Surrogate-model predictions

F-43m AlP(111)A on I41/a CaWO4(112)
functional: ML-estimated r2SCAN+rVV10
interface separation energy: 0.86 J m-2

Sc(0001)/Mo-terminated MoB2(0001) stack
functional: ML-estimated r2SCAN+rVV10
remark: this method has passed no lab check, and failed one on pairs that react
work of interfacial separation per unit area: 3.68 J m-2

Pm-3m TmIn3(110) on Fd-3m La2Hf2O7(110)
functional: ML-estimated r2SCAN+rVV10
remark: this method failed a lab check: work of separation
interface separation energy: 0.99 J m-2

Li(110) (Im-3m) on K2HgO2(110) (I4/mmm)
functional: ML-estimated r2SCAN+rVV10
remark: this method failed a lab check: work of separation
interface separation energy: 2.24 J m-2

Al(100) (Fm-3m) on Ho2O2Se(01-11) (P-3m1)
functional: ML-estimated r2SCAN+rVV10
remark: this method failed a lab check: work of separation
interface separation energy: 1.06 J m-2

PdGe(011) (Pnma) on V(100) (Im-3m)
functional: ML-estimated r2SCAN+rVV10
interface separation energy: 3.43 J m-2

Fe3Al(111) (Fm-3m) on Ni3Se2(10-11) (R32)
functional: ML-estimated r2SCAN+rVV10
interface separation energy: 2.21 J m-2

Mo3Ga(100) (Pm-3n) on PrMg(100) (Pm-3m)
functional: ML-estimated r2SCAN+rVV10
interface separation energy: 3.13 J m-2

Nb2Se(001) (C2/m) on W2C(010) (Pbcn)
functional: ML-estimated r2SCAN+rVV10
interface separation energy: 2.98 J m-2

Fm-3m Co(100) on R-3m NaLuS2(10-14)
functional: ML-estimated r2SCAN+rVV10
remark: this method failed a lab check: work of separation
interface separation energy: 1.34 J m-2

Ni3C(11-23) (R-3c) on ThNi2(0001) (P6/mmm)
functional: ML-estimated r2SCAN+rVV10
interface separation energy: 4.3 J m-2

BaAgSb(0001) (P6_3/mmc) on Sr4As2O(101) (I4/mmm)
functional: ML-estimated r2SCAN+rVV10
interface separation energy: 1.05 J m-2

Gd2BiO2(101) (I4/mmm) on HfTe2(0001) (P-3m1)
functional: ML-estimated r2SCAN+rVV10
interface separation energy: 0.65 J m-2

I4/mmm Mn2Au(110) on Im-3m Li(110)
functional: ML-estimated r2SCAN+rVV10
interface separation energy: 1.86 J m-2

LiF(100) (Fm-3m) on BiOCl(001) (P4/nmm)
functional: ML-estimated r2SCAN+rVV10
interface separation energy: 0.21 J m-2

Cu3Au(110) (Pm-3m) on ScB2(10-11) (P6/mmm)
functional: ML-estimated r2SCAN+rVV10
interface separation energy: 3.35 J m-2